Rough figures, taken from calculations and perturbed at random.

For Cu on Zn's site next to Si on Zn's site in wurtzite ZnO (P63mc), the pair binding energy (neutral defects, positive = bound) expected from approximate HSE06 is about 0.89 eV.
The short answer is that the approximate r2SCAN (VASP, relaxed) segregation energy E_seg from the bulk for substitutional As on Si site 1 (2 Ge and 2 Si neighbors) in layer 3 of the a-Ti0.50(Si,Ge)0.50/Si0.5Ge0.5 interface (sample 9) is about -0.12 eV.
In approximate r2SCAN, the metastable transition level ε(+6/+5) measured from the VBM associated with substitutional N on the O site paired with a vacant O site in ordered Hf0.5Zr0.5O2 (Pc, #7, an ordered alloy) (remark: N_O–v_O(+5) may not be converged; a level of N_O–v_O may be missing) is 0.40 eV.
We report the approximate r2SCAN upper-bound estimate of the three-dimensional migration energy barrier for the P–vacancy pair moving on the Si sublattice in orthorhombic nickel monosilicide (Pnma, #62) as about 1.32 eV.
Density functional theory with approximate r2SCAN puts the max. ETS over solute jumps for the Ru–vacancy pair moving on the Ta sublattice in bcc elemental tantalum (Im-3m, #229) at 1.43 eV.
The predicted segregation energy at the most favorable site for a solid solution of arsenic in gold at a temperature of 500 K, using approximate r2SCAN, is about -0.50 eV.
In this work, the GB segregation energy E_seg per defect for a Σ11(113) grain boundary in Cu with a vacancy at the most open host site and substitutional S at the tightest site (2-fold supercell) at the approximate r2SCAN (Ansatz, relaxing) level is about -0.84 eV.
Property: transition level ε(−2/−4) measured from the VBM; system: a vacant O site paired with a vacant O site in ordered Hf0.5Zr0.5O2 (Pc, #7, an ordered alloy); approximate HSE06 value: 5.06 eV.
Estimated upper-bound estimate of the three-dimensional migration energy barrier for vanadium interstitial migration in rutile germanium(IV) oxide (P42/mnm, #136, doubly positive, unpaired electrons: 3) (approximate r2SCAN): 1.80 eV.
Within approximate HSE06, the pair binding energy (Fermi level at the valence band maximum, positive = bound) for substitutional Mg on the Al site paired with substitutional N on the O site in sapphire (aluminum(III) oxide) (remark: Mg_Al–N_O(+4) can rearrange into a lower defect; Mg_Al–N_O(+4) may not be converged; N_O(+4) may not be converged) comes to about 1.61 eV.
[approximate r2SCAN] The upper-bound migration barrier for 2D percolation within the (0 1 0) plane for K interstitial migration in polar orthorhombic hafnium(IV) oxide (Pca21, #29, singly positive) is about 1.9 eV.
Applied to the Nb–vacancy pair moving on the Au sublattice in gold, approximate r2SCAN gives the solute–vacancy binding energy Eb (Eb > 0 for attraction) as about 0.09 eV.
At the approximate r2SCAN (Ansatz, on a learned potential's structure, mesh ang: 32) level, the GB segregation energy E_seg per defect for a Σ3(111) grain boundary in Cu with S for its roomy atom, in a 2-fold cell is 0.35 eV.
